# Values estimated by a neural network for materials that may not exist (not first-principles results)

1. NbGa3/InGaAs2(110) stack: ML-r2SCAN with HSE06 band edges (remark: this method failed a lab check) n-type barrier height -0.07 eV
2. Pd5B2 on InAlAs2(001): ML-r2SCAN with HSE06 band edges (remark: this method failed a lab check) n-type barrier height 0.67 eV
3. LaH2/Ge(110) stack: ML-r2SCAN with HSE06 band edges (remark: this method failed a lab check) n-type barrier height 0.53 eV
4. Sm/AlN(000-1) stack: ML-r2SCAN with HSE06 band edges (remark: this method failed a lab check; 4f levels left out) n-type barrier height 2.30 eV
5. OsB2/GaSb(001) stack: ML-r2SCAN with HSE06 band edges (remark: this method failed a lab check) n-type barrier height 0.29 eV
6. Hf2Ga on ZnO(000-1): ML-r2SCAN with HSE06 band edges (remark: this method failed a lab check) n-type barrier height -0.04 eV
7. YCu5 on c-BN(001): ML-r2SCAN with HSE06 band edges (remark: this method failed a lab check) n-type barrier height 3.54 eV
8. GdB6/Si(001) stack, with Ga segregated at the interface: ML-r2SCAN with HSE06 band edges (remark: this method failed a lab check; 4f levels left out) n-type barrier height 0.42 eV
9. Ti3Ir/β-Ga2O3(100) stack: ML-r2SCAN with HSE06 band edges (remark: this method failed a lab check) n-type barrier height 0.08 eV
10. Ti2N on AlAs(001): ML-r2SCAN with HSE06 band edges (remark: this method failed a lab check) n-type barrier height 0.87 eV
11. RuZn3/Si(111) stack, with Cl segregated at the interface: ML-r2SCAN with HSE06 band edges (remark: this method failed a lab check) n-type barrier height 0.51 eV
12. PtAl2/diamond(110) stack: ML-r2SCAN with HSE06 band edges (remark: this method failed a lab check) n-type barrier height 4.43 eV
13. Er5Ga3 on Ge(110): ML-r2SCAN with HSE06 band edges (remark: this method failed a lab check; 4f levels left out) n-type barrier height 0.50 eV
14. Pt3In/AlN(0001) stack: ML-r2SCAN with HSE06 band edges (remark: this method failed a lab check) n-type barrier height 3.18 eV
15. ErAu2 on O-terminated diamond(001): ML-r2SCAN with HSE06 band edges (remark: this method failed a lab check; 4f levels left out) n-type barrier height 3.94 eV
16. Ni3Sn4/3C-SiC(110) stack: ML-r2SCAN with HSE06 band edges (remark: this method failed a lab check) n-type barrier height 0.69 eV